Calculated results with some random noise added

diamond-cubic Si, migration of the Bi_Si–Va_Si pair, -1 charge state, unpaired electrons: 2 by approximate HSE06 hybrid DFT (remark: If the spin changes on the way, to 0 unpaired electrons, the barrier in r2SCAN could be as low as 1.65 eV; If the spin changes on the way, to 0 unpaired electrons, the barrier in HSE06 could be as low as 1.52 eV) -> three-dimensional migration energy 1.89 eV
cubic diamond (C), complex formed by a C interstitial and a substitutional N atom (Cᵢ–N_C) by approximate HSE06 hybrid DFT -> (0/+) level relative to the valence band maximum 0.62 eV
InGaZnO4 (P2/m), vacancy of Zn next to a vacancy of Zn, an ordered alloy by approximate HSE06 hybrid DFT (remark: v_Zn–v_Zn can rearrange into a lower defect) -> (3−/−) level's depth below the conduction band minimum 0.98 eV
4H-SiC, carbon divacancy (Va_C–Va_C) by approximate HSE06 hybrid DFT -> pair binding energy ((Va_C-Va_C)³⁺ from Va_C⁺ + Va_C²⁺, positive if bound) 0.19 eV
α-quartz GeO₂, Sn hopping between interstitial positions, +4 charge state by approximate r2SCAN meta-GGA (remark: r2SCAN's barrier changed by -0.35 eV from the smaller supercell to the larger, so it may not be converged in the cell's size) -> migration energy (Em) parallel to [0 0 1] 0.86 eV
2H-AlN, complex formed by a Zn atom occupying an Al lattice site and a Li atom occupying an Al lattice site (Zn_Al–Li_Al) by approximate HSE06 hybrid DFT -> pair binding energy ((Li_Al-Zn_Al)⁰ from Li_Al⁰ + Zn_Al⁰, positive if bound) 0.58 eV
beta-Ga₂O₃ (C2/m), complex formed by a S atom occupying an O lattice site and a N atom occupying an O lattice site (S_O–N_O) by approximate HSE06 hybrid DFT -> pair binding energy (neutral pair from neutral constituents, positive if bound) 0.13 eV
ZrHfO₄ (Pc), complex formed by a vacant O site and a La atom occupying a Hf lattice site (Va_O–La_Hf), an ordered alloy by approximate HSE06 hybrid DFT -> (−/0) level relative to the valence band maximum 4.87 eV
tungstenite (WS₂) (P6₃/mmc), complex formed by the H interstitial and a Ta atom occupying a W lattice site (Hᵢ–Ta_W) by approximate HSE06 hybrid DFT -> pair binding energy ((Ta_W-Hᵢ)⁰ from Ta_W⁻ + Hᵢ⁺, positive if bound) 0.77 eV
HfSiO₄ (I4₁/amd), complex formed by an Y atom occupying a Hf lattice site and a P atom occupying a Si lattice site (Y_Hf–P_Si) by approximate HSE06 hybrid DFT -> (0/+) level relative to the valence band maximum -0.15 eV
anatase TiO2 (I41/amd), F on O's site next to Mg on Ti's site by approximate HSE06 hybrid DFT -> pair binding energy (EF at the CBM, positive if bound) 0.6 eV
c-BN, complex formed by a C atom occupying a B lattice site and a C atom occupying a B lattice site (C_B–C_B) by approximate HSE06 hybrid DFT (remark: some electrons of C_B–C_B(-4) may be the host's own; C_B–C_B(-4) may not be converged) -> pair binding energy ((C_B-C_B)⁴⁻ from C_B⁻ + C_B⁻ + 2 e⁻, positive if bound) 1.03 eV